Machine-learning estimates, not calculations

| Crystal | Symmetry | Case | Method | Migration barrier [eV] |
|---|---|---|---|---|
| GeO2 | P42/mnm, no. 136 | interstitial W diffusion, rutile, charge state +4 | estimated r2SCAN | 2.18 |
| ZrO2 | P21/c, no. 14 | interstitial Zn diffusion, monoclinic, charge state +2 | ML-HSE06 | 2.11 |
| SiO2 | P3221, no. 154 | interstitial Pd diffusion, α-quartz, charge state +2 | estimated r2SCAN | 0.46 |
| SiC | F-43m, no. 216 | interstitial P diffusion, 3C, charge state +3 | ML-predicted r2SCAN | 2.47 |